Q: What does ML-r2SCAN+rVV10 give for CsK7Al7PbI31 (R3m)?
A: The me* is 1.54 m0.

Task: estimate the ML-r²SCAN result for CaCdS2 (Pna21).
Answer: static εr 7.7